Output of a DFT surrogate for real and hypothetical materials.

When Si0.74Sb0.26 glass is calculated with ML-r²SCAN+rVV10 (remark: a learned potential made the glass), the Young's modulus is 74 GPa.

We ran ML-r²SCAN+rVV10 on hafnium zirconium oxide glass (Zr/(Hf+Zr) = 0.04) (remark: a learned potential made the glass) and found that its Young's modulus is 152 GPa.

We ran ML-r²SCAN+rVV10 on In0.79Hf0.1Zn0.08Sn0.03O1.53 glass (remark: a learned potential made the glass) and found that its Young's modulus is 112 GPa.

We ran ML-r²SCAN+rVV10 on non-crystalline Mg0.76Sr0.1Sb0.14 (remark: a learned potential made the glass) and found that its Young's modulus is 38 GPa.

When Al0.44Ba0.42Y0.14O1.29 glass is calculated with ML-r²SCAN+rVV10 (remark: a learned potential made the glass), the Young's modulus is 65 GPa.

We ran ML-r²SCAN+rVV10 on silicon hafnium oxynitride glass (Hf/(Si+Hf) = 0.19, N/(N+O) = 0.69) (remark: a learned potential made the glass) and found that its Young's modulus is 182 GPa.

When Ca0.89H0.11 glass (mass density 2.414 g cm⁻³) is calculated with ML-r²SCAN+rVV10 (remark: a learned potential made the glass), the Young's modulus is 29 GPa.

We ran ML-r²SCAN+rVV10 on amorphous P37Hf30Al18Mo15 oxide (remark: a learned potential made the glass) and found that its Young's modulus is 74 GPa.

When In0.46Ga0.42Zn0.12Ox glass is calculated with ML-r²SCAN+rVV10 (remark: a learned potential made the glass), the Young's modulus is 109 GPa.

We ran ML-r²SCAN+rVV10 on Zr0.62Mg0.25La0.13O1.69 glass (remark: a learned potential made the glass) and found that its Young's modulus is 126 GPa.

When non-crystalline Pt0.38Co0.24Ti0.15B0.23 is calculated with ML-r²SCAN (remark: a learned potential made the glass; the modulus is about 15% above a fully relaxed glass's), the Young's modulus is 145 GPa.

When amorphous Si52In28Cr20 oxide is calculated with ML-r²SCAN+rVV10 (remark: a learned potential made the glass), the Young's modulus is 68 GPa.

When In0.63As0.08Te0.22S0.07 glass is calculated with ML-r²SCAN+rVV10 (remark: a learned potential made the glass), the Young's modulus is 37 GPa.

When silicon-hydrogen glass (68 at.% Si and 32 at.% H, mass density 2.285 g cm⁻³) is calculated with ML-r²SCAN+rVV10 (remark: a learned potential made the glass), the Young's modulus is 97 GPa.

We ran ML-r²SCAN+rVV10 on Zn0.57C0.12N0.31 glass (mass density 2.131 g cm⁻³) (remark: a learned potential made the glass) and found that its Young's modulus is 99 GPa.

We ran ML-r²SCAN+rVV10 on Sn0.69Ge0.18Sr0.13O1.87 glass (remark: a learned potential made the glass) and found that its Young's modulus is 101 GPa.

When Co0.57Si0.02B0.41 glass is calculated with ML-r²SCAN (remark: a learned potential made the glass; the modulus is about 15% above a fully relaxed glass's), the Young's modulus is 225 GPa.

When non-crystalline Ti0.78Ta0.11Zr0.11 is calculated with ML-r²SCAN (remark: a learned potential made the glass; the modulus is about 15% above a fully relaxed glass's), the Young's modulus is 84 GPa.

When W0.49Ge0.35In0.16O2.41 glass is calculated with ML-r²SCAN+rVV10 (remark: a learned potential made the glass), the Young's modulus is 42 GPa.

We ran ML-r²SCAN+rVV10 on non-crystalline Al0.77Zr0.12Fe0.11 (mass density 2.137 g cm⁻³) (remark: a learned potential made the glass) and found that its Young's modulus is 110 GPa.

When non-crystalline Co0.56Fe0.31Zr0.04B0.09 is calculated with ML-r²SCAN (remark: a learned potential made the glass; the modulus is about 15% above a fully relaxed glass's), the Young's modulus is 156 GPa.

We ran ML-r²SCAN+rVV10 on Sb0.34Se0.32S0.34 glass (remark: a learned potential made the glass) and found that its Young's modulus is 19 GPa.

We ran ML-r²SCAN+rVV10 on Si0.67Y0.27B0.06O1.84 glass (remark: a learned potential made the glass) and found that its Young's modulus is 74 GPa.

We ran ML-r²SCAN+rVV10 on Te0.12Se0.88 glass (remark: a learned potential made the glass) and found that its Young's modulus is 13 GPa.

When amorphous Ge62Se22S16 is calculated with ML-r²SCAN+rVV10 (remark: a learned potential made the glass), the Young's modulus is 47 GPa.

We ran ML-r²SCAN+rVV10 on amorphous Si75N25 at 2.579 g/cm³ (remark: a learned potential made the glass) and found that its Young's modulus is 150 GPa.

When amorphous Si82Al18 oxynitride with 19% N is calculated with ML-r²SCAN+rVV10 (remark: a learned potential made the glass), the Young's modulus is 105 GPa.

We ran ML-r²SCAN+rVV10 on amorphous As5Se64Te31 (remark: a learned potential made the glass) and found that its Young's modulus is 15 GPa.

When lanthanum boron oxynitride glass (B/(La+B) = 0.37, N/(N+O) = 0.33) is calculated with ML-r²SCAN+rVV10 (remark: a learned potential made the glass), the Young's modulus is 72 GPa.

When Ba0.19Ge0.12Te0.55Se0.14 glass is calculated with ML-r²SCAN+rVV10 (remark: a learned potential made the glass), the Young's modulus is 22 GPa.

We ran ML-r²SCAN+rVV10 on Ta0.86Si0.1W0.04O2.47 glass (remark: a learned potential made the glass) and found that its Young's modulus is 85 GPa.

We ran ML-r²SCAN+rVV10 on Si0.58La0.31Ga0.11O1.79 glass (remark: a learned potential made the glass) and found that its Young's modulus is 73 GPa.